# Machine-learning estimates for possibly hypothetical materials (not first-principles results)

Compound  Space group  System  Theory  Result
BiAs3O9  P1  -  ML-r²SCAN  effective mass of a hole (m*h) 3.9 m0
Ba6RhN2Br3  C2/m  -  ML-r²SCAN+rVV10  effective mass of a hole (m*h) 3.01 m0
SnRuPbBrCl7  C2/m  -  ML-r²SCAN+rVV10  effective mass of a hole (m*h) 3.9 m0
Tl2MoOF5  I4mm  -  ML-r²SCAN+U  effective mass of a hole (m*h) 9.9 m0
GaPaO4  I4_1md  -  ML-r²SCAN  effective mass of a hole (m*h) 1.48 m0
Ba10N5Br4F  R-3m  -  ML-r²SCAN+rVV10  effective mass of a hole (m*h) 3.11 m0
Cs7KY8F32  Cmcm  -  ML-r²SCAN  effective mass of a hole (m*h) 19.8 m0
GeB2Te  I-42d  -  ML-r²SCAN  effective mass of a hole (m*h) 0.302 m0
TiAl2CuH2Br11  C2  -  ML-r²SCAN+rVV10  effective mass of a hole (m*h) 5.6 m0
CuH11C14N8O7  P222  -  ML-r²SCAN+rVV10  effective mass of a hole (m*h) 10.1 m0
Ge6H6N4O2  P-1  -  ML-r²SCAN+rVV10  effective mass of a hole (m*h) 1.65 m0
Ca3(BO3)As  P63/mmc  carriers: holes  ML-HSE06 with spin-orbit coupling where it matters, averaged at 300 K, over all directions  ⟨mh*⟩ (HSE06) 1.28 m0